Properties predicted by machine learning for known or invented materials (not simulated directly).

Task: estimate the ML-DD-RSH-CAM result for a Cl substitutional on O (Cl_O) in CaO₆TeTi (P312) (remark: further charges may be stable).
Answer: (−1/0) level relative to the valence band maximum 4.95 eV

Task: estimate the ML-r2SCAN+rVV10 with HSE06 band edges result for Sb on Te's site in Au3VTe4 (P-43m) (remark: further charges may be stable).
Answer: (−1/0) level relative to the valence band maximum 0.06 eV

Q: What does ML-HSE06 give for a Li substitutional on Zn (Li_Zn) in AgAlS₄Zn₂ (I4̄2m) (remark: further charges may be stable)?
A: The (−1/0) level relative to the valence band maximum is 0.28 eV.

Q: What does ML-HSE06 give for a F vacancy defect (Vac_F) in F₅Rb₂Sb (Cmcm) (remark: further charges may be stable)?
A: The (−1/0) level relative to the valence band maximum is 4.65 eV.

Q: What does ML-r2SCAN+rVV10 with HSE06 band edges give for a La vacancy defect (Vac_La) in AlLaMnO₆Sr (F4̄3m) (remark: further charges may be stable)?
A: The (−1/0) level relative to the valence band maximum is 0.59 eV.

Q: What does ML-r2SCAN with HSE06 band edges give for a Si substitutional on As (Si_As) in ordered In₀.₂₅Al₀.₇₅As (P4̄3m) (remark: further charges may be stable)?
A: The (−1/0) level relative to the valence band maximum is 0.28 eV.

Q: What does ML-r2SCAN+rVV10 with HSE06 band edges give for a Li substitutional on Cd (Li_Cd) in ordered Mg₀.₂₅Cd₀.₇₅Te (Amm2) (remark: further charges may be stable)?
A: The (−1/0) level relative to the valence band maximum is 0.09 eV.

Q: What does ML-r2SCAN+rVV10 with HSE06 band edges give for a Nb substitutional on Hf (Nb_Hf) in HfSe₃Tl₂ (P2₁/m) (remark: further charges may be stable)?
A: The (−1/0) level relative to the valence band maximum is 0.63 eV.

Task: estimate the ML-DD-RSH-CAM result for an In substitutional on Ge (In_Ge) in GeTe (R3m) (remark: further charges may be stable).
Answer: (−1/0) level relative to the valence band maximum 0.06 eV

Task: estimate the ML-HSE06 result for Cl on S's site in Tl2AuTaS4 (Fddd) (remark: further charges may be stable).
Answer: (−1/0) level relative to the valence band maximum 1.93 eV

Task: estimate the ML-HSE06 result for a Li substitutional on Pa (Li_Pa) in Ba₂PaRb₃S₆ (C2/m) (remark: further charges may be stable).
Answer: (−1/0) level relative to the valence band maximum 1.14 eV

Q: What does ML-r2SCAN+rVV10 with HSE06 band edges give for a Sb substitutional on Te (Sb_Te) in Cd₃S₂Te (Fdd2) (remark: further charges may be stable)?
A: The (−1/0) level relative to the valence band maximum is 0.77 eV.

Task: estimate the ML-HSE06 result for an Al substitutional on Si (Al_Si) in Se₂Si (Ibam) (remark: further charges may be stable).
Answer: (−1/0) level relative to the valence band maximum 0.53 eV

Task: estimate the ML-r2SCAN with HSE06 band edges result for As vacancy in Rb2VO2(AsO4) (P-1) (remark: further charges may be stable).
Answer: (−1/0) level relative to the valence band maximum 2.67 eV

Q: What does ML-DD-RSH-CAM give for C on As's site in GaAs2 (I4122) (remark: further charges may be stable)?
A: The (−1/0) level relative to the valence band maximum is 0.11 eV.

Q: What does ML-r2SCAN+rVV10 with HSE06 band edges give for a B vacancy defect (Vac_B) in C₂₈H₄₀B₂N₈Ni (P1̄) (remark: further charges may be stable)?
A: The (−1/0) level relative to the valence band maximum is 2.20 eV.

Q: What does ML-r2SCAN+rVV10 with HSE06 band edges give for a N substitutional on Se (N_Se) in BaSe₆Sr₃Zr (P3̄) (remark: further charges may be stable)?
A: The (−1/0) level relative to the valence band maximum is 0.51 eV.

Q: What does ML-DD-RSH-CAM give for an In antisite on the Sc site (In_Sc) in InO₃Sc (Ibca) (remark: further charges may be stable)?
A: The (−1/0) level relative to the valence band maximum is 5.24 eV.

Task: estimate the ML-r2SCAN with HSE06 band edges result for a Fe substitutional on N (Fe_N) in DyH₃N₄S₂Zr₄ (P1) (remark: further charges may be stable; 4f levels left out).
Answer: (−1/0) level relative to the valence band maximum 1.78 eV

Task: estimate the ML-r2SCAN with HSE06 band edges result for In on Sn's site in Be2SnGeAs4 (I-4) (remark: further charges may be stable).
Answer: (−1/0) level relative to the valence band maximum 0.02 eV

Q: What does ML-r2SCAN+rVV10 with HSE06 band edges give for a Li substitutional on Zn (Li_Zn) in ordered Cd₀.₅Zn₀.₅Te (R3m) (remark: further charges may be stable)?
A: The (−1/0) level relative to the valence band maximum is 0.05 eV.

Q: What does ML-r2SCAN with HSE06 band edges give for a La substitutional on Rb (La_Rb) in FK₂RbSe (Pna2₁) (remark: further charges may be stable)?
A: The (−1/0) level relative to the valence band maximum is 3.38 eV.

Task: estimate the ML-r2SCAN with HSE06 band edges result for As on Se's site in FeSe2 (Pnnm) (remark: further charges may be stable).
Answer: (−1/0) level relative to the valence band maximum 0.58 eV

Q: What does ML-HSE06 give for a N substitutional on S (N_S) in PRuS (P2₁/c) (remark: further charges may be stable)?
A: The (−1/0) level relative to the valence band maximum is 0.48 eV.

Q: What does ML-HSE06 give for Si on N's site in MgCN2 (P63/mmc) (remark: further charges may be stable)?
A: The (−1/0) level relative to the valence band maximum is 3.07 eV.

Task: estimate the ML-r2SCAN with HSE06 band edges result for N on O's site in MgZn3O4 (Cm) (remark: further charges may be stable).
Answer: (−1/0) level relative to the valence band maximum 1.80 eV

Q: What does ML-DD-RSH-CAM give for a S vacancy defect (Vac_S) in AgBaFS (P4/nmm) (remark: further charges may be stable)?
A: The (−1/0) level relative to the valence band maximum is 3.34 eV.

Q: What does ML-r2SCAN+rVV10 with HSE06 band edges give for a Sb substitutional on Te (Sb_Te) in BaTe₅Y₂Zn (I4/mcm) (remark: further charges may be stable)?
A: The (−1/0) level relative to the valence band maximum is 0.20 eV.

Q: What does ML-r2SCAN+rVV10 with HSE06 band edges give for Si on Al's site in AgCd2AlTe4 (I-42m) (remark: further charges may be stable)?
A: The (−1/0) level relative to the valence band maximum is 1.60 eV.

Task: estimate the ML-r2SCAN with HSE06 band edges result for a Sn substitutional on Ga (Sn_Ga) in ordered Ga₀.₇₅Al₀.₂₅P (I4̄2m) (remark: further charges may be stable).
Answer: (−1/0) level relative to the valence band maximum 2.23 eV

Task: estimate the ML-r2SCAN+rVV10 with HSE06 band edges result for a S vacancy defect (Vac_S) in S₃SeSnSr₃ (Pmn2₁) (remark: further charges may be stable).
Answer: (−1/0) level relative to the valence band maximum 1.24 eV

Task: estimate the ML-r2SCAN with HSE06 band edges result for Ge on P's site in LiZnP (P4/nmm) (remark: further charges may be stable).
Answer: (−1/0) level relative to the valence band maximum 0.27 eV